* Sr2Y2O5 in P-1, temperature: 300: ML-DFT-r2SCAN lattice contribution to the thermal conductivity at 300 K (directional average, single isotope per element, r2SCAN + BTE) 5.2 W/m·K
* CaTiRuO6 in R-3m: ML-DFT-HSE06 predicted band gap 0.13 eV
* Ti2RuO5 in P21/c: ML-r²SCAN+U shear elastic modulus 91 GPa
* GdPtAl in Pnma: ML-DFT-r2SCAN plasma frequency ωp 3.19 eV
* amorphous Zr0.68Al0.25Hf0.07O1.87: ML-r²SCAN+rVV10 (remark: a learned potential made the glass) ρ 5.37 g/cc
* Zr9Si4O2 in P-3c1: ML-DFT-r2SCAN incompressibility 147 GPa
* interface between CuPd(110) and IrO2(110): ML-r²SCAN+rVV10 (remark: this method failed a lab check) interface separation energy 2.25 J/m²
* K3BeH5 in I4/mcm: ML-DFT-r2SCAN effective mass of electrons 1.04 mₑ
* amorphous Nb0.51Te0.44Ta0.05O2.28: ML-DFT-r2SCAN (remark: a learned potential made the glass) static k value 25.6
* Zr2TeS6 in C2/m: ML-r²SCAN+rVV10 mh 0.70 mₑ
* Sc5Si3 on GaN(10-10): ML-r²SCAN with HSE06 band edges (remark: this method failed a lab check) Schottky barrier Φn 0.75 eV
* (10-12)-oriented Sc2Cr2Ge2C surface in P-3m1: ML-DFT-r2SCAN WF 3.88 eV